Output of a DFT surrogate for possibly hypothetical materials (not first-principles results):

With ML-DFT (r2SCAN), we obtain for a dilute Sn solute in Cu (Fm-3m) a solution energy relative to the elemental solute of 0.53 eV.
With ML-r2SCAN+rVV10, we obtain for the (010) surface of orthorhombic CsNdZnTe3 (cesium neodymium zinc telluride) (No. 63) (remark: 4f levels left out) an ionization potential (IP) of 3.08 eV.
With ML-DFT (r2SCAN), we obtain for a-SiO2/(Cs,Ce)O_x/a-HfO2 (Cs:Ce = 75:25 in the interlayer) (remark: a learned potential made the glass; this method failed a lab check; the HfO2 is largely crystalline) a V_th shift of -1.641 V.
Calculations on melt-quenched amorphous GeSbS (atomic ratio Ge:Sb:S = 48:7:45) with an ML model of a learned potential yield a density ρ of 3.83 g/cm3.
With ML-DFT (r2SCAN), we obtain for a-Fe3Ta (remark: a learned potential made the glass; the modulus is about 15% above a fully relaxed glass's) a Young's modulus of 152 GPa.
Calculations on amorphous Ta56Hf26Sn18 oxide with ML-DFT (r2SCAN) (remark: a learned potential made the glass) yield an ε(0) of 17.3.
With ML-hybrid DFT (HSE06), we obtain for monoclinic Na2In2GeS6(221) surface (No. 9) (from the bulk band edges) an ionization potential (IP) of 6.70 eV.
With ML-r2SCAN+rVV10, we obtain for triclinic Ga2Si5 (gallium silicide) (No. 2) (at 300 K) a lattice thermal conductivity κ_l in the absence of isotopic disorder of 22.7 W m-1 K-1.